Estimated by a model fitted to DFT

formula; symmetry; case; method; remark; result
quartz (SiO2); P3221; Na at a site normally held by Si in the first coordination shell of substitutional N on the O site; estimated HSE06; shallow levels aren't counted; -2/-3 level below the conduction band minimum 2.06 eV
Si-I; -; S on Si's site next to interstitial Ni; ML-predicted HSE06; -; complex binding energy, S_Si(0) + Ni_i(0) → S_Si–Ni_i(0) 0.43 eV
diamond; -; vacancy of C next to interstitial Na; estimated HSE06; -; binding energy (positive if they attract) (between neutral defects) 7.33 eV
orthorhombic Si2N2O; -; Mn on the Si sublattice paired with Zr at a site normally held by Si at nearest-neighbour distance; ML-HSE06; shallow levels aren't counted; energy of the +1/0 transition above the valence band top 1.19 eV
β-Si3N4; -; Ga_Si-Ge_Si complex; ML-estimated HSE06; shallow levels aren't counted; transition level for 0/-1 relative to the VBM 0.56 eV
fluorite-type NiSi2; -; La_Si + V_Si complex; ML-estimated r2SCAN; -; migration barrier 2.29 eV
HfZrO4; Pc; Ge_Zr substitutional defect adjacent to the C_O substitutional defect, an ordered alloy; ML-HSE06; -; binding energy evaluated at the conduction band's bottom -1.35 eV
HfSiO4; I41/amd; P hopping via vacancies, zircon-type, on O's site, paired with a vacancy of O, charge +1; ML-predicted r2SCAN; -; migration barrier 2.65 eV
Al2O3; R-3c; 0 state of Ru interstitial, corundum; ML-predicted HSE06; -; activation energy for migration 2.11 eV
La2O3; -; Sr_int [+2], hexagonal; ML-estimated HSE06; -; migration barrier 1.4 eV
monoclinic HfO2; -; complex of an extra, interstitial copper atom and a lithium atom at an interstitial site; ML-estimated HSE06; -; binding energy for Cu_i(+1) + Li_i(+1) → Cu_i–Li_i(+2) 0.01 eV
Cu2O; Pn-3m; Si on interstitial sites in the +2 charge state, cuprite; ML-predicted HSE06; -; migration energy 0.83 eV
monoclinic ZrO2; P21/c; complex of one La atom in place of a host Zr atom and the Zr vacancy at nearest-neighbour separation; estimated HSE06; -; binding energy, neutral complex from neutral partners 1.32 eV
wurtzite GaN; -; Hf_Ga-F_i pair; ML-HSE06; -; binding energy of the complex formed via Hf_Ga(+1) + F_i(0) → Hf_Ga–F_i(+1) 0.58 eV
4H-SiC; P63mc; nearest-neighbor pair of an extra, interstitial Cr atom and P on the Si site; ML-HSE06; -; charge-conserving binding energy for P_Si(+1) + Cr_i(-1) → P_Si–Cr_i(0) 0.9 eV
zinc-blende ZnS; -; 0 state of the W_Zn-V_Zn pair; ML-estimated r2SCAN; -; migration barrier 1.92 eV